These calculated values have been blurred a little, so none is exact

approximate hybrid DFT (HSE06) run on 4H-SiC (P63mc), Ge on Si's site next to O on C's site finished: Eb (Ge(Si)× + O(C)•• -> (Ge(Si)-O(C))••, isolated defects minus complex) = 0.13 eV
approximate hybrid DFT (HSE06) run on monoclinic HfO₂ (P2₁/c), F(O)–La(Hf) (remark: the host may rearrange around F_O–La_Hf(+2); the host may rearrange around La_Hf(+1)) finished: Eb (F(O)• + La(Hf)• -> (F(O)-La(Hf))••, isolated defects minus complex) = 0.34 eV
approximate hybrid DFT (HSE06) run on Si-I, Se(Si)–Hᵢ finished: Eb (Se(Si)• + Hᵢ′ -> (Se(Si)-Hᵢ)×, isolated defects minus complex) = 1.16 eV
approximate hybrid DFT (HSE06) run on alpha-GaN, Mg(Ga)–Mg(Ga) finished: Eb (EF at the CBM, isolated defects minus complex) = -0.46 eV
approximate hybrid DFT (HSE06) run on wurtzite AlN (P63mc), O on N's site next to interstitial H finished: Eb (EF at midgap, isolated defects minus complex) = 0.38 eV
approximate hybrid DFT (HSE06) run on zincblende GaAs (F-43m), Si(As)–Zn(Ga) finished: Eb (Si(As)′ + Zn(Ga)′ + h⁺ -> (Si(As)-Zn(Ga))′, isolated defects minus complex) = -0.02 eV
approximate hybrid DFT (HSE06) run on c-In₂O₃, Mg(In)–V(In) (remark: Mg_In–v_In(+2) can rearrange into a lower defect; the host may rearrange around Mg_In–v_In(+2); v_In(+2) can rearrange into a lower defect; the host may rearrange around v_In(+2)) finished: Eb (Mg(In)× + V(In)•• -> (Mg(In)-V(In))••, isolated defects minus complex) = 0.78 eV